Estimated by a model fitted to DFT

MgO (space group Fm-3m), complex of a Sn-on-Mg substitution and a Sn-on-Mg substitution by estimated HSE => binding energy Eb (isolated defects minus complex) for Sn_Mg⁰ + Sn_Mg⁰ ⇌ (Sn_Mg–Sn_Mg)⁰ 0.38 eV
zinc-blende GaAs, complex of a C-on-Ga substitution and interstitial H by surrogate HSE (remark: shallow levels aren't counted) => (2+/0) thermodynamic transition level above the valence band edge 0.25 eV
β-Ga2O3 (space group C2/m), complex of a Na-on-Ga substitution and interstitial Be by ML-estimated HSE => binding energy Eb (isolated defects minus complex) for Na_Ga²⁻ + Be_i²⁺ ⇌ (Na_Ga–Be_i)⁰ 2.35 eV
cubic diamond (C), complex of Se at a substitutional site and interstitial Cl by surrogate HSE (remark: shallow levels aren't counted) => (+/0) thermodynamic transition level below the conduction band edge 1.79 eV
HfO2 (space group Pca2_1), complex of interstitial Fe and interstitial Ni by surrogate HSE (remark: shallow levels aren't counted) => (−/2−) thermodynamic transition level below the conduction band edge 0.75 eV
monoclinic ZrO2, complex of an As-on-O substitution and a Se-on-O substitution by estimated HSE (remark: shallow levels aren't counted) => (8+/7+) thermodynamic transition level above the valence band edge 0.06 eV
wurtzite GaN (space group P6_3mc), complex of an Al-on-Ga substitution and an Y-on-Ga substitution by surrogate HSE => binding energy Eb (isolated defects minus complex) for neutral defects 0.03 eV
3C-SiC (space group F-43m), interstitial Be next to interstitial vanadium (V, which isn't a vacancy) by ML-HSE => binding energy Eb (isolated defects minus complex) for p-type limit, EF = Ev -1.85 eV
ZnGaInO4 (space group P2/m), complex of a N-on-O substitution and a Nb-on-Ga substitution, ordered alloy phase by estimated HSE (remark: shallow levels aren't counted) => (2+/+) thermodynamic transition level below the conduction band edge 2.27 eV
rutile SnO2 (space group P4_2/mnm), Ta interstitial migration, doubly positive by ML-estimated HSE => migration barrier 1.3 eV
ordered ferroelectric ZrHfO4 (space group Pc), Ta interstitial migration, triply positive by ML-predicted HSE => migration barrier 2.36 eV
zinc-blende CdTe, complex of a Ga-on-Cd substitution and a S-on-Te substitution by ML-HSE => binding energy Eb (isolated defects minus complex) for Ga_Cd⁺ + S_Te⁰ ⇌ (Ga_Cd–S_Te)⁺ 0.01 eV
zinc-blende InP (space group F-43m), B on In's site next to B on In's site by ML-HSE => binding energy Eb (isolated defects minus complex) for B_In⁰ + B_In⁰ ⇌ (B_In–B_In)⁰ -0.24 eV
Al (space group Fm-3m), Cu migration by the vacancy mechanism, fcc, on Al's site, paired with a vacancy of Al by ML-predicted r²SCAN => migration barrier 0.77 eV
h-BN, complex of a Cd-on-B substitution and a Ti-on-B substitution by ML-predicted HSE => binding energy Eb (isolated defects minus complex) for Cd_B⁰ + Ti_B⁺ ⇌ (Cd_B–Ti_B)⁺ 0.75 eV
sinoite (Si2N2O), complex of a Sn-on-Si substitution and a vacancy on the O sublattice by ML-estimated HSE (remark: shallow levels aren't counted) => (−/2−) thermodynamic transition level above the valence band edge 4.83 eV
rhombohedral AlLaO3, complex of a Li-on-Al substitution and interstitial H by ML-predicted HSE => binding energy Eb (isolated defects minus complex) for Li_Al⁰ + H_i⁺ ⇌ (Li_Al–H_i)⁺ 0.85 eV
rutile GeO2, complex of a C-on-O substitution and a vacancy on the O sublattice by ML-HSE => binding energy Eb (isolated defects minus complex) for C_O⁶⁺ + V_O²⁺ ⇌ (C_O–V_O)⁸⁺ -2.94 eV
cubic Y2O3 (space group Ia-3), Hf on Y's site next to Sb on Y's site by ML-predicted HSE => binding energy Eb (isolated defects minus complex) for Hf_Y⁻ + Sb_Y²⁻ ⇌ (Hf_Y–Sb_Y)³⁻ 0.64 eV
HfSiO4 (space group I4_1/amd), complex of a Ga-on-Si substitution and an Y-on-Hf substitution by ML-predicted HSE => binding energy Eb (isolated defects minus complex) for Ga_Si⁻ + Y_Hf⁻ ⇌ (Ga_Si–Y_Hf)²⁻ -0.41 eV
α-Al2O3 (space group R-3c), As on Al's site next to Ga on Al's site by ML-estimated HSE => binding energy Eb (isolated defects minus complex) for As_Al²⁻ + Ga_Al²⁻ ⇌ (As_Al–Ga_Al)⁴⁻ -0.56 eV
α-quartz SiO2, complex of interstitial K and interstitial Na by ML-estimated HSE (remark: shallow levels aren't counted) => (2+/0) thermodynamic transition level above the valence band edge 5.13 eV
β-Si3N4 (space group P6_3/m), complex of an Al-on-Si substitution and a Zn-on-Si substitution by ML-HSE => binding energy Eb (isolated defects minus complex) for neutral defects 0.38 eV
wurtzite AlN (space group P6_3mc), complex of a vacancy on the Al sublattice and interstitial Be by ML-HSE (remark: shallow levels aren't counted) => (2+/+) thermodynamic transition level above the valence band edge 0.22 eV
antiferrodistortive TiSrO3, complex of a Li-on-Ti substitution and an Y-on-Sr substitution by ML-estimated HSE => binding energy Eb (isolated defects minus complex) for EF = Ev + Eg/2 0.06 eV
cuprite Cu2O, complex of a Li-on-Cu substitution and a vacancy on the O sublattice by ML-estimated HSE => binding energy Eb (isolated defects minus complex) for EF = Ev + Eg/2 -0.27 eV
Si-I, complex of P at a substitutional site and interstitial vanadium by estimated HSE (remark: shallow levels aren't counted) => (+/0) thermodynamic transition level above the valence band edge 0.82 eV